Surrogate-model predictions

Crystal	Theory	Remark	Result
La2BiO2(101) on a Bi3Se4(0001) substrate	ML-predicted r2SCAN+rVV10	-	work of interfacial separation 0.99 J m-2
P6422 TaSi2(0001) on P63/mmc LaSeF(0001)	ML-predicted r2SCAN+rVV10	this method failed a lab check: work of separation	work of interfacial separation 1.32 J m-2
tin(100) on a Ti-terminated orthorhombic perovskite-type calcium titanate (010) substrate	ML-predicted r2SCAN+rVV10	this method failed a lab check: a work of adhesion's change between two substrates	work of separation (WoS) 0.56 J m-2
silver(001) on a Mo-terminated A15-type trimolybdenum silicide (001) substrate	ML-predicted r2SCAN+rVV10	this method has passed no lab check, and failed one on pairs that react	work of separation (WoS) 2.41 J m-2
Rb2HgO2(001) on a tetragonal barium titanate (110) substrate	ML-predicted r2SCAN+rVV10	-	work of interfacial separation 0.34 J m-2
arsenic telluride (001) on a silver indium telluride (110) substrate	ML-predicted r2SCAN+rVV10	-	work of interfacial separation 0.32 J m-2
cobalt(0001) on a rock salt-type hafnium nitride (001) substrate	ML-predicted r2SCAN+rVV10	this method has passed no lab check, and failed one on pairs that react	work of separation (WoS) 3.33 J m-2
titanium digermanide (111) on a copper(111) substrate	ML-predicted r2SCAN+rVV10	-	work of interfacial separation 2.36 J m-2
zirconium(10-11) on a KAgO(101) substrate	ML-predicted r2SCAN+rVV10	this method failed a lab check: work of separation	work of interfacial separation 2.23 J m-2
Cu3AsS4(010) on an AgCu2PS4(010) substrate	ML-predicted r2SCAN+rVV10	-	work of interfacial separation 0.7 J m-2
R3m NiS(11-20) on P4/mmm NbRu(111)	ML-predicted r2SCAN+rVV10	-	work of interfacial separation 3.37 J m-2
P21/c MoO2(10-1) on Pm-3m LuPd(110)	ML-predicted r2SCAN+rVV10	-	work of interfacial separation 2.76 J m-2
niobium(110) on a tugarinovite-type tungsten dioxide (111) substrate	ML-predicted r2SCAN+rVV10	this method has passed no lab check, and failed one on pairs that react	work of separation (WoS) 3.11 J m-2
silver(001) on a Mg-terminated cubic perovskite-type potassium magnesium fluoride (001) substrate	ML-predicted r2SCAN+rVV10	this method failed a lab check: a work of adhesion's change between two substrates	work of separation (WoS) 0.47 J m-2
Ag3Sn(100) on a LaMg3(111) substrate	ML-predicted r2SCAN+rVV10	-	work of interfacial separation 1.94 J m-2
Nb3Te(111) on a SrAgP(0001) substrate	ML-predicted r2SCAN+rVV10	this method failed a lab check: work of separation	work of interfacial separation 2.51 J m-2
HfRu(110) on a rhombohedral lanthanum aluminate (10-14) substrate	ML-predicted r2SCAN+rVV10	this method failed a lab check: work of separation	work of interfacial separation 2.23 J m-2
yttrium diboride (11-20) on a palladium(111) substrate	ML-predicted r2SCAN+rVV10	-	work of interfacial separation 4.1 J m-2
palladium(100) on a Ru2Si(100) substrate	ML-predicted r2SCAN+rVV10	-	work of interfacial separation 4.2 J m-2
I41/amd WB(112) on P4/mmm MnPd(001)	ML-predicted r2SCAN+rVV10	-	work of interfacial separation 4.13 J m-2
monoclinic molybdenum dioxide (010) on a silver(100) substrate	ML-predicted r2SCAN+rVV10	-	work of interfacial separation 0.87 J m-2
AlGaN2(010) [wurtzite (10-10)] on a SrCaGe(100) substrate	ML-predicted r2SCAN+rVV10	-	work of interfacial separation 1.77 J m-2
PtCoO2(01-12) on a zinc(0001) substrate	ML-predicted r2SCAN+rVV10	-	work of interfacial separation 1.6 J m-2
lanthanum(001) on a TiO2-terminated cubic perovskite-type barium titanate (001) substrate	ML-predicted r2SCAN+rVV10	this method failed a lab check: a work of adhesion's change between two substrates	work of separation (WoS) 2.54 J m-2
calcium(100) on a niobium-tin(111) substrate	ML-predicted r2SCAN+rVV10	-	work of interfacial separation 1.95 J m-2
copper(110) on a scandium monogermanide (010) substrate	ML-predicted r2SCAN+rVV10	-	work of interfacial separation 2.32 J m-2
NdMg2(111) on a vanadium aluminum carbide (0001) substrate	ML-predicted r2SCAN+rVV10	-	work of interfacial separation 3.04 J m-2
P42/mnm CoGa3(001) on F-43m ScAuSn(100)	ML-predicted r2SCAN+rVV10	this method failed a lab check: work of separation	work of interfacial separation 2.65 J m-2
SrBi2O4(100) on a potassium chloride (100) substrate	ML-predicted r2SCAN+rVV10	-	work of interfacial separation 0.25 J m-2
tantalum(V) nitride (001) on an AlGaN2(010) [wurtzite (10-10)] substrate	ML-predicted r2SCAN+rVV10	-	work of interfacial separation 1.82 J m-2
dicobalt boride (101) on a β-W(100) substrate	ML-predicted r2SCAN+rVV10	-	work of interfacial separation 5.44 J m-2
pentavanadium trisilicide (100) on an iron(II) fluoride (001) substrate	ML-predicted r2SCAN+rVV10	this method failed a lab check: work of separation	work of interfacial separation 2.75 J m-2